Estimated by a model fitted to DFT

ML-predicted r2SCAN+rVV10 run on SrCN2(01-12)/TlInSe2(110) interface finished: work of separation = 0.77 J/m^2
ML-predicted r2SCAN+rVV10 run on I222 Ag2BaSnSe4(001) on Fm-3m NaF(100) finished: work of separation = 0.25 J/m^2
ML-predicted r2SCAN+rVV10 run on P63/mmc LaSeF(10-10) on Fd-3m Ge(100) finished: work of separation = 0.45 J/m^2
ML-predicted r2SCAN+rVV10 run on NiB(010)/CuSe2(010) interface finished: work of separation = 1.08 J/m^2
ML-predicted r2SCAN+rVV10 run on Hf(0001)/TiSb2(110) interface finished: work of separation = 3.4 J/m^2
ML-predicted r2SCAN+rVV10 run on Nb3Au(100)/Ag2BaSnSe4(001) interface (remark: this method failed a lab check: work of separation) finished: work of separation = 2.44 J/m^2
ML-predicted r2SCAN+rVV10 run on SrCl2(110)/LiC(011) interface finished: work of separation = 0.4 J/m^2
ML-predicted r2SCAN+rVV10 run on PaIr3(100)/CaZn2As2(10-11) interface (remark: this method failed a lab check: work of separation) finished: work of separation = 2.48 J/m^2
ML-predicted r2SCAN+rVV10 run on TiSi(001)/Cu2GeTe3(101) interface finished: work of separation = 1.72 J/m^2
ML-predicted r2SCAN+rVV10 run on Pm-3m Ti3AlN(111) on Pm-3m CuAu3(110) finished: work of separation = 3.47 J/m^2
ML-predicted r2SCAN+rVV10 run on Ba2ZnAs2(010)/Ba2SnO4(001) interface finished: work of separation = 0.5 J/m^2
ML-predicted r2SCAN+rVV10 run on Pmn21 Cu2MgSiS4(010) on Cmce KO(110) finished: work of separation = 0.67 J/m^2